Crystal & Symmetry & Case & Theory & Remark & Result \\
\hline
Mg$_{0.8125}$Cd$_{0.1875}$Te/Zn$_{0.3125}$Cd$_{0.1875}$Mg$_{0.5}$Te interface, pseudomorphic on CdSe$_{0.625}$Te$_{0.375}$(001) & - & - & ML-HSE06 with spin–orbit coupling & this method failed a lab check & conduction-band edge of Zn$_{0.3125}$Cd$_{0.1875}$Mg$_{0.5}$Te above that of Cd$_{0.1875}$Mg$_{0.8125}$Te -0.14 eV \\
Cd$_{6}$BeMnSb$_{2}$P$_{15}$ & I$\bar{4}$2d, tetragonal & - & ML-r2SCAN & - & modulus of rigidity 26.0 GPa \\
Fe$_{6}$MoAs$_{4}$ & I4mm, tetragonal & - & ML-r2SCAN & - & bulk modulus B 86 GPa \\
C$_{12}$H$_{10}$HgIn$_{2}$ & P2$_{1}$/c, monoclinic & - & ML-r2SCAN+rVV10 & - & hole mass 2.07 m_e \\
amorphous Ta52Al35Nb13 oxide & - & - & ML-r2SCAN+rVV10 & a learned potential made the glass & formation energy -3.05 eV atom⁻¹ \\
Bi & R$\bar{3}$m, rhombohedral & dilute Ba dopant & ML-r2SCAN+rVV10 & - & enthalpy of dissolution of the solute from its elemental form -1.31 eV \\
crystalline NbAlN$_{2}$/a-SiO$_{2}$ & - & - & ML-r2SCAN & a learned potential made the glass & unrelaxed W$_{sep}$ 1.80 J/m^2 \\
Ba0.5Pb0.5TiO3/KNbO3 on NdScO3(001) & - & - & an ML model of a dielectric-dependent hybrid with spin–orbit coupling & this method failed a lab check & conduction-band edge of KNbO$_{3}$ above that of Ba$_{0.5}$Pb$_{0.5}$TiO$_{3}$ -0.37 eV \\
La2GaAlO6 & R-3 & - & ML-r2SCAN & - & E$_{form}$ -3.31 eV atom⁻¹ \\
AgSr3Be3(BO3)3F4 & R3m & - & ML-r2SCAN & - & hole mass 9.3 m_e \\
Au$_{2}$SiS$_{3}$ & Cmce, orthorhombic & - & ML-r2SCAN+rVV10 & - & hole mass 0.75 m_e \\
a-Si–Te–S (22 at.% Si, 67 at.% Te and 11 at.% S) & - & - & ML-r2SCAN & a learned potential made the glass & ε$_{s}$ 15.1 \\
zinc-blende ZnTe(110)/rhombohedral RbTbSe$_{2}$(0001) heterojunction & - & - & ML-r2SCAN+rVV10 with HSE06 band edges & 4f levels left out & valence-band edge of ZnTe above that of RbTbSe$_{2}$ -1.92 eV \\
Fm-3m Pt(100) on Pnma Co2Si(100) & - & - & ML-r2SCAN+rVV10 & this method failed a lab check & work of separation W$_{sep}$ 5.01 J/m^2 \\
BaV2ZnH3IrO10 & C2/c & - & ML-HSE06 & - & estimated band gap E$_{g}$ 2.76 eV \\
Zr$_{4}$C$_{3}$ & R$\bar{3}$m, rhombohedral & neutral carbon vacancy (V$_\text{C}$), C-rich & ML-r2SCAN & - & E$_{form}$ 2.25 eV \\
Au(111) on Ti2N(101) (anti-rutile structure) & - & - & ML-r2SCAN+rVV10 & this method failed a lab check & work of separation W$_{sep}$ 3.07 J/m^2 \\
a-Zr–H (81 at.% Zr and 19 at.% H, 2.090 g/cc) & - & - & ML-r2SCAN+rVV10 & a learned potential made the glass & formation energy -0.08 eV atom⁻¹ \\
La3HfP5 & P63/mcm & - & ML-r2SCAN+rVV10 & - & Drude plasma frequency 3.49 eV \\
crystalline Cu$_{3}$Ta/a-HfO$_{2}$ & - & - & ML-r2SCAN & a learned potential made the glass; this method failed a lab check & WF_eff 3.94 eV \\
Ba4Mg2Fe3H18 & I-4m2 & - & ML-r2SCAN & - & hole mass 24.2 m_e \\
Co$_{3}$Mg$_{2}$ & C2/m, monoclinic & - & ML-r2SCAN & - & Drude plasma frequency 4.87 eV \\
zircon-type ZrSiO$_{4}$ & - & lanthanum at the zirconium position (La$_\text{Zr}$) & ML-HSE06 & further charges may be stable & (0/+) charge transition level above the VBM 0.06 eV \\
EuCo$_{2}$As$_{2}$O$_{8}$ & R$\bar{3}$, rhombohedral & at 300 K & ML-r2SCAN+U & - & isotopically pure lattice thermal conductivity 1.94 W m-1 K-1 \\
Al$_{0.3125}$Ga$_{0.6875}$As$_{0.9375}$Sb$_{0.0625}$/In$_{0.375}$Al$_{0.125}$Ga$_{0.5}$As interface, pseudomorphic on GaAs(110) & - & - & ML-HSE06 with spin–orbit coupling & this method failed a lab check & conduction-band edge of In$_{0.375}$Al$_{0.125}$Ga$_{0.5}$As above that of Al$_{0.3125}$Ga$_{0.6875}$As$_{0.9375}$Sb$_{0.0625}$ -0.35 eV \\
Zn2SeS & R-3m & neutral Se vacancy, Se-rich & ML-r2SCAN & - & E$_{form}$ 2.60 eV \\
cubic ScSe(100) grown on cubic PtSn$_{2}$(111) & - & - & ML-r2SCAN+rVV10 & this method failed a lab check & work of separation W$_{sep}$ 0.96 J/m^2 \\
Pd(111) on Sn-terminated SrSnO$_{3}$(010) & - & - & ML-r2SCAN+rVV10 with HSE06 band edges & - & electron barrier height 1.51 eV \\
MgLi$_{2}$Si & P$\bar{4}$3m, cubic & phosphorus at the silicon position (P$_\text{Si}$), in the growth that favours it most & ML-r2SCAN with HSE06 band edges & further charges may be stable & ΔH$_{f}$ (E$_{F}$ = E$_{VBM}$ + E$_{g}$/2) 0.65 eV \\
AlP/AlP$_{0.125}$As$_{0.875}$ interface, pseudomorphic on AlP(001) & - & - & ML-HSE06 with spin–orbit coupling & this method failed a lab check & valence-band edge of AlP above that of AlAs$_{0.875}$P$_{0.125}$ -0.65 eV \\
Al$_{2}$O$_{3}$ & Pbcn, orthorhombic & titanium at the aluminum position (Ti$_\text{Al}$) & ML-r2SCAN with HSE06 band edges & further charges may be stable & (0/+) charge transition level above the VBM 4.14 eV \\
a-As–Te (14 at.% As and 86 at.% Te) & - & - & ML-r2SCAN+D3 & a learned potential made the glass & formation energy 0.12 eV atom⁻¹ \\